Estimates, from a fitted model

Columns: ML-estimated volume per atom [Å³]; ML-estimated melting point [K]; ML-estimated Debye temperature θ_D [K]
Ba2As7Cl is 28.1, 1100, 190
RbPt2S3 is 23.8, 1200, 170
H13N is 9.77, 74, 220
La4Mg7P6 is 22.8, 1800, 370
K2VFeF7 is 14.41, 1100, 360
Cs3O4 is 24.8, 750, 150
Ba2S10Sb4Si is 25.9, 1000, 210
P63/mmc RbTeS2O8 is 14.94, 730, 250